crystal & space group & theory & WF [eV] \\
\hline
La₁₁CoGe₂(001) slab & C2/m & ML-r²SCAN & 2.7 \\
Sc₃Mo₂Si₄C₄(0001) slab & R3̄m & ML-GGA-PBEsol & 5.2 \\
CoB(001) slab & Pnma & ML-r²SCAN & 4.9 \\
Cs₃Mg₇Cu₁₄(111) slab & Ibca & ML-r²SCAN & 2.6 \\